La2MgVN (110) surface [P4/mmm]; ML-RPBE; adsorption energy of N by RPBE -1.87 eV
Al2AuAg (0001) surface [R-3m]; an ML model of the study of adsorption in HSE06 (starting from r²SCAN's structures); adsorption energy of CO by HSE06 -0.21 eV